ZnGa2GeP4 (P312) was studied in ML-r²SCAN+rVV10, where its E_f equals -0.3 eV per atom.

1L BiOBr contacted by IrO2(110) was studied in ML-r²SCAN+rVV10 with HSE06 band edges (remark: this method failed a lab check), where its barrier height Φ_Bn equals 0.1 eV.

Within ML-r²SCAN+rVV10, GaAl4Sb5 (Cmc21) is found to have a bulk modulus K of 56 GPa.

The (10-10) face of SrPd2Sc3 (P6/mmm) was studied in ML-DFT (r2SCAN), where its vacuum work function equals 2.8 eV.

Within ML-hybrid DFT (HSE06), CaSr2Ti2O7 (I4/mmm) is found to have an estimated electronic band gap of 3.4 eV.

Ca2Ru2O7 (Ima2) was studied in ML-r²SCAN+U and HSE06, where its static dielectric constant κ equals 35.

1L SnSe2 contacted by Ir(111) was studied in ML-r²SCAN+rVV10 with HSE06 band edges (remark: this method failed a lab check), where its barrier height Φ_Bn equals 0.1 eV.

Within ML-r²SCAN+rVV10, 32.5In2O3·35.8ZnO·31.8SnO2 glass (remark: a learned potential made the glass) is found to have a mass per unit volume of 6.6 g/cm3.

a two-layer La2AsI2 slab was studied in ML-r²SCAN+rVV10 (remark: this method failed a lab check), where its work of separation equals 0.21 J/m2.

a-Si0.9Hf0.1O2 on 1L MoS2 was studied in ML-r²SCAN with hybrid band edges (remark: a learned potential made the glass; this method failed a lab check), where its electron injection barrier equals 3.1 eV.

Within ML-r²SCAN+rVV10, 1L ZrS2 contacted by PtTe is found to have an unrelaxed W_sep of 0.3 J/m2.

Within ML-RPBE, the (100) face of BiLaS (P213) is found to have a RPBE ΔE_ads(*H) of 0.3 eV.

Within ML-DFT (r2SCAN), a neutral N vacancy defect in Be4WN4 (P3m1) (at the N-rich extreme) is found to have an energy of formation of 4.1 eV.

Cu2CdGeSe4(001) (I-42m) covered by Sb2Se3(100) (Pnma) was studied in ML-r²SCAN+rVV10 with HSE06 band edges, where its E_v(Sb2Se3) - E_v(Cu2CdGeSe4) equals -0.8 eV.

Within ML-r²SCAN+rVV10, NaLa2PTe2 (P-3m1) is found to have an estimated electronic band gap of 0.9 eV.

Within ML-r²SCAN+rVV10, monolayer MoTe2 on PtTe2 is found to have an unrelaxed W_sep of 0.3 J/m2.

Within ML-r²SCAN with HSE06's shift, Zr0.59Hf0.41O1.769N0.154 glass (remark: a learned potential made the glass; this method failed a lab check) is found to have an estimated optical band gap E_g from the Tauc plot of 4.2 eV.

Within ML-DFT (r2SCAN), Li7NbN4 (P42/nmc) is found to have an electron band mass of 1.0 mₑ.

Within ML-r²SCAN with hybrid band edges, a-Zr0.6Si0.4O1.71N0.19 on GaN (remark: a learned potential made the glass; this method failed a lab check) is found to have an electron injection barrier of 2.0 eV.

MoTe2(0001) (P63/mmc) covered by AlInAs2(001) (P-4m2) [zincblende (100)] was studied in ML-r²SCAN+rVV10 with HSE06 band edges, where its E_v(AlInAs2) - E_v(MoTe2) equals 0.5 eV.

Within ML-r²SCAN+rVV10, amorphous Cu91Hf9 oxide (remark: a learned potential made the glass) is found to have a modulus of elasticity in tension of 81 GPa.

Within ML-DFT (r2SCAN), TaGaC (Pma2) is found to have an estimated electronic band gap of 0.0 eV.

Within ML-r²SCAN+rVV10, Mg2Ge(111) (Fm-3m) on top of GaN(11-20) (P63mc) (remark: this method failed a lab check) is found to have a work of separation of 1.4 J/m2.

the Hg0.0625Mg0.9375S–GaP0.75Sb0.25 heterointerface on Si0.34375Ge0.65625(001) was studied in ML-HSE06+SOC (remark: this method failed a lab check), where its E_v(Hg0.0625Mg0.9375S) - E_v(GaP0.75Sb0.25) equals -2.2 eV.